According to ML-r2SCAN, amorphous In46Sc33Sn12Zr9 oxide (remark: a learned potential made the glass) has a static dielectric constant of 17.9.

According to ML-r²SCAN+U, Co1 F6 Mn2 (C222, #21) (at T = 300 K) has an isotopically pure lattice thermal conductivity of 4.1 W/(m K).

At the ML-HSE06 with spin–orbit coupling level, In0.5625Ga0.4375As0.1875P0.75Sb0.0625/ZnS0.625Te0.375 on Ge(110) (remark: this method failed a lab check) shows an electron barrier from the first layer into the second of 0.24 eV.

According to ML-r²SCAN+rVV10 with HSE06 band edges, cubic Ba$_{2}$MgWO$_{6}$(110)/monoclinic InTaO$_{4}$(110) has a valence offset (film less substrate) of 0.60 eV.